Wherever a method is named below, the value is a machine-learned estimate of what it would give, not a calculation or measurement. Some random noise has been added.

Using ML-estimated HSE06 hybrid DFT, we find that the binding energy (positive if they attract) (between neutral defects) for a Sr_Si-Mnᵢ pair in diamond cubic silicon (#227) is 2.4 eV.
The ML-estimated r2SCAN meta-GGA solute segregation energy (energy with the dopant at its preferred interface site less that with it in the semiconductor) for substitutional Sb at the interface of SiGe(001) with an overlayer of vanadium (remark: an idealized interface) is -0.9 eV.
Using ML-estimated HSE06 hybrid DFT, we find that the binding energy of the complex (neutral pair from neutral constituents, positive = bound) for the complex formed by barium substituting for silicon and vanadium substituting for silicon in zinc-blende Si0.5Ge0.5 (F-43m, no. 216, ordered alloy) is about 1.35 eV.
The ML-estimated HSE06 hybrid DFT functional places the pair binding energy (neutral pair from neutral constituents, positive = bound) for an interstitial vanadium atom next to a H-for-Ge substitution in zinc-blende SiGe (an ordered alloy) at 3.1 eV.
Within the ML-estimated HSE06 hybrid DFT approximation, the incremental binding energy (separate cluster and interstitial minus the combined complex, all neutral) for the defect in diamond-cubic Ge (Fd-3m, cubic) made by adding a single C interstitial to a complex of one vacancy and four Sb on adjoining lattice sites takes the value 0.8 eV.
Modelling the sodium-copper pair (Na$_{\mathrm{Si}}$–Cu$_{\mathrm{Si}}$) in zinc-blende Si$_{0.5}$Ge$_{0.5}$ (modeled as an ordered alloy) with ML-estimated HSE06 hybrid DFT, one finds that the binding energy E$_{b}$ (neutral pair from neutral constituents, isolated defects minus complex) is 0.75 eV.
